Machine-learning estimates, not calculations

Compound  Case  Method  Migration barrier [eV]
polar orthorhombic hafnium dioxide  N diffusing interstitially, 5+ charge state  estimated HSE06 hybrid DFT  1.11